ML-r²SCAN with HSE06 band edges predicts that EuSi2 on top of Si(110) (remark: this method failed a lab check) has an electron barrier of 0.62 eV.